{"formula": "Y6Au5Sn", "sg": "#71", "xc": "ML-r2SCAN", "plasma frequency ω_p [eV]": 3.57}
{"formula": "Ba4Sr2In6O15", "sg": "#2", "case": "at 300 K", "xc": "ML-r2SCAN", "lattice thermal conductivity without isotope scattering [W m⁻¹ K⁻¹]": 1.69}
{"formula": "glassy S-Ge-Sb (39 at.% Ge and 17 at.% Sb, balance S)", "xc": "an ML model of a learned potential", "density [g/cm³]": 4.01}
{"formula": "YCo(BO3)2", "sg": "#163", "xc": "ML-HSE06, on the structure from r2SCAN+U", "electronic dielectric constant": 3.85}